Estimates, from a fitted model

Columns: ML-estimated room-temperature thermal conductivity [W m⁻¹ K⁻¹]; ML-estimated Young modulus [GPa]; ML-estimated shear modulus G [GPa]
CuCo0.74Sn1.26Te4: 1.13 46.8 18
TaSe1.35Te0.65 [P-3m1, trigonal]: 6.3 63 25
SmSbSe2O: 1.46 72 28
Zn0.88Be0.12S: 5.7 94 35
PAl6: 34.2 104 40
Mg2BeH2O4: 5.6 154 62
ordered Ca0.5Ba0.5TiO3: 3.34 216 90
BaSr3Si2: 0.97 42.5 17
BeAl1.99S0.01O4 [Pnma]: 27.8 393 160
MnCoSnAs2: 6.5 119 48
Rh17Te15 [Pm-3m, cubic]: 15.8 114 42
CsCa2Br5: 0.73 18.2 7.0
Rb2Sn2Co3S8: 1.33 40.3 15
Tb3Fe5S12: 2.55 81 31
CuCoS2: 7.5 94 36
SmNiGe2 [Cmcm]: 18.2 132 51
KBeBi: 6.3 46.7 20
TlHg3P2Cl3: 0.62 31.7 12
Er2Zn3Ge3As8: 2.23 82 33
Rb3Ag2PdI9: 0.396 15.4 5.7
Ba0.23Sr0.77PtO3: 3.42 135 52
Eu2OS2: 2.09 90 35
RbY(MoO4)2 [C2/c, monoclinic]: 2.76 68 26
RbLi5Te3: 1.99 35.4 15